Approximate values from a learned model for real and hypothetical materials

At the ML-r²SCAN level, LaZnB (No. 194) shows a plasma frequency of 3.6 eV.
According to ML-r²SCAN, CeRh2P2 (No. 129) has a plasma frequency of 2.3 eV.
According to ML-r²SCAN, Pd6Mo2Ga (No. 136) has a plasma frequency of 3.6 eV.
At the ML-r²SCAN level, SrCuMnS3 (No. 11) shows a plasma frequency of 1.3 eV.
At the ML-r²SCAN level, BaLaInGa (No. 216) shows a plasma frequency of 4.2 eV.
At the ML-r²SCAN level, Ag5Ga3 (No. 15) shows a plasma frequency of 6.4 eV.
At the ML-r²SCAN level, FeMgRhGa (No. 216) shows a plasma frequency of 4.4 eV.
According to ML-r²SCAN, Sr2Zn5Ga3 (No. 72) has a plasma frequency of 5.0 eV.
According to ML-r²SCAN, Ba2Sn (No. 24) has a plasma frequency of 0.3 eV.
At the ML-r²SCAN level, Ge3Al7 (Im-3m) shows a plasma frequency of 8.6 eV.
According to ML-r²SCAN, ScZn2GaCo16Sn2 (No. 2) has a plasma frequency of 3.7 eV.
According to ML-r²SCAN, Rh2ZrPt (No. 63) has a plasma frequency of 4.5 eV.
According to ML-r2SCAN+rVV10, La6MgSb2 (P-62m) has a plasma frequency of 1.6 eV.
According to ML-r²SCAN, Ti3Pt2Pd (No. 123) has a plasma frequency of 4.8 eV.
At the ML-r²SCAN level, AcWB4 (P6/mmm) shows a plasma frequency of 4.9 eV.
At the ML-r²SCAN level, Hf12MnZn28Cu7 (No. 129) shows a plasma frequency of 2.7 eV.
At the ML-r²SCAN level, SW3 (Fm-3m) shows a plasma frequency of 5.4 eV.
At the ML-r2SCAN, from the Fermi surface level, Zr2ZnSi2Mo4Rh9 (I-4m2) shows a mean plasma frequency of 3.6 eV.
According to ML-r²SCAN, WSc2 (No. 146) has a plasma frequency of 1.8 eV.
At the ML-r²SCAN level, Pt2Ir4GaP3 (P-4m2) shows a plasma frequency of 3.8 eV.
At the ML-r²SCAN level, Mg7Sc13In6Te12Rh (P3m1) shows a plasma frequency of 1.2 eV.
According to ML-r²SCAN, Zr4W3Os9 (No. 87) has a plasma frequency of 3.0 eV.
At the ML-r²SCAN level, Ti6Cu3SnSb3 (No. 47) shows a plasma frequency of 2.5 eV.
According to ML-r²SCAN, Mg4Rh3Sn8 (No. 115) has a plasma frequency of 3.7 eV.